Machine-learning estimates, not calculations

Q: What does ML-predicted HSE give for a Mn–Ti defect pair (Mn_Hf–Ti_Hf) in monoclinic hafnium oxide [P2_1/c]?
A: The pairing energy (positive = bound) for Fermi level at the conduction band minimum is -0.82 eV.